Machine-learning estimates for known or invented materials.

We ran ML-DFT (r2SCAN) on tetragonal ScMnSi₄Au₂ in P4/m, #83 and found that its absorption cross section per unit volume of a small sphere in water from 400 to 700 nm is 11 μm²/μm³. We ran ML-DFT (r2SCAN) on Cs2InAl7 in P-4m2 and found that its absorption cross section per unit volume of a small sphere in water from 400 to 700 nm is 10 μm²/μm³. We ran ML-DFT (r2SCAN) on orthorhombic Pt₈Bi₂As in Pmna, #53 and found that its absorption cross section per unit volume of a small sphere in water from 400 to 700 nm is 12 μm²/μm³. When monoclinic Sc₂₄P₁₂C₃S₈N in C2/m, #12 is calculated with ML-DFT (r2SCAN), the absorption cross section per unit volume of a small sphere in water from 400 to 700 nm is 11 μm²/μm³.